Calculated results with some random noise added

We ran approximate HSE06 on an O-site vacancy neighboring F at the O position in baddeleyite-type HfO₂ and found that its transition level above valence band (0/-1) is 5 eV.